Every entry in this file is a machine-learned estimate of what the listed functional would return, not a calculated or measured result. Some random noise has been added.

For a Si vacancy paired with Hf at the Si position (V_Si–Hf_Si) in zinc-blende SiGe (ordered mixed crystal), the binding energy (positive if they attract) (between neutral defects) at the estimated HSE06 level of theory is 2.6 eV.
Entry for Bᵢ–Sc_Si in elemental silicon-I: estimated HSE06 binding energy (positive if they attract) (between neutral defects) = about 4.02 eV.
In the case of Ti on Si's site next to interstitial Mo in diamond cubic Si (Fd-3m), the association energy (energy released on pairing) for neutral pair from neutral constituents from estimated HSE06 is about 1.6 eV.
Within the estimated r2SCAN approximation, the dopant segregation energy for Mo at an interstitial site at an interface site in the Ti/Si(110) stack (remark: an idealized interface) takes the value about -3.4 eV.
